Surrogate-model predictions

tungsten mononitride (10-10)/tetraindium triselenide (100); ML-predicted r²SCAN+rVV10 (remark: this method failed a lab check: work of separation); interfacial work of separation 0.62 J m⁻²
niobium gallium carbide (0001)/tungsten trioxide (001); ML-predicted r²SCAN+rVV10 (remark: this method failed a lab check: work of separation); interfacial work of separation 2.93 J m⁻²
iron platinum (100)/RbLuS2(10-14); ML-predicted r²SCAN+rVV10 (remark: this method failed a lab check: work of separation); interfacial work of separation 1.24 J m⁻²
pentavanadium trisilicide (101)/silver(110); ML-predicted r²SCAN+rVV10; interfacial work of separation 2.28 J m⁻²
vanadium aluminum carbide (0001)/Cu3Al(001); ML-predicted r²SCAN+rVV10; interfacial work of separation 4.26 J m⁻²
P3121 IrGe4(0001) on Pnma NiSi(011); ML-predicted r²SCAN+rVV10; interfacial work of separation 2.94 J m⁻²
4H silicon carbide (10-10)/Cu2HgSiS4(110); ML-predicted r²SCAN+rVV10; interfacial work of separation 1.81 J m⁻²
calcium sulfide (100)/silicon disulfide (110); ML-predicted r²SCAN+rVV10; interfacial work of separation 0.21 J m⁻²
scandium monoselenide (100)/Pt2Si3(10-10); ML-predicted r²SCAN+rVV10; interfacial work of separation 1.69 J m⁻²
HfW2(100)/nickel(II) sulfide (11-20); ML-predicted r²SCAN+rVV10; interfacial work of separation 4.16 J m⁻²
Nb3Se4(10-10)/TiTc(110); ML-predicted r²SCAN+rVV10; interfacial work of separation 2 J m⁻²
YbPd(110)/sodium bifluoride (11-20); ML-predicted r²SCAN+rVV10 (remark: this method failed a lab check: work of separation); interfacial work of separation 0.84 J m⁻²